Calculated results with some random noise added

Task: estimate the approximate hybrid DFT (HSE06) result for a complex of a carbon substitutional on nitrogen and oxygen at an interstitial site (C_N–O_i) in beta-silicon nitride (remark: the host may rearrange around C_N–O_i(-3)).
Answer: transition level above valence band (-1/-3) 4.04 eV

Q: What does approximate hybrid DFT (HSE06) give for N on O's site next to N on O's site in alpha-Al2O3 [R-3c] (remark: the host may rearrange around N_O–N_O(+3))?
A: The transition level above valence band (+3/+2) is 1.16 eV.

Q: What does approximate hybrid DFT (HSE06) give for a complex of an aluminum substitutional on silicon and a silicon vacancy (Al_Si–V_Si) in 4H-silicon carbide (remark: Al_Si–v_Si(0) can rearrange into a lower defect; Al_Si–v_Si(-1) can rearrange into a lower defect; Al_Si–v_Si can rearrange into a lower defect)?
A: The transition level above valence band (0/-1) is 0.21 eV.

Task: estimate the approximate hybrid DFT (HSE06) result for Ga on Al's site next to Li on Al's site in wurtzite AlN [P63mc].
Answer: transition level above valence band (-1/-2) 2.24 eV

Task: estimate the approximate hybrid DFT (HSE06) result for C on O's site next to Hf on Si's site in alpha-quartz SiO2 [P3221] (remark: C_O–Hf_Si(+2) may not be converged; C_O–Hf_Si(+1) may not be converged; the host may rearrange around C_O–Hf_Si(+1); the host may rearrange around C_O–Hf_Si(+2)).
Answer: transition level above valence band (+2/+1) 2.5 eV

Task: estimate the approximate hybrid DFT (HSE06) result for a complex of fluorine at an interstitial site and fluorine at an interstitial site (F_i–F_i) in gallium(III) nitride.
Answer: transition level above valence band (-1/-2) 2.28 eV

Q: What does approximate hybrid DFT (HSE06) give for S on O's site next to Sn on Hf's site in monoclinic HfO2 [P21/c] (remark: the host may rearrange around S_O–Sn_Hf(+6); S_O–Sn_Hf(+6) may not be converged; a level of S_O–Sn_Hf may be missing)?
A: The transition level above valence band (+6/+4) is 0.75 eV.

Task: estimate the approximate hybrid DFT (HSE06) result for Sb on Si's site next to a vacancy of Si in diamond cubic Si [Fd-3m].
Answer: transition level above valence band (-1/-2) 1.42 eV